ML estimates for real and hypothetical materials (not first-principles results).

ML-r2SCAN run on rhombohedral Y2Cd2In (space group R-3m, No. 166) finished: shear modulus μ = 28 GPa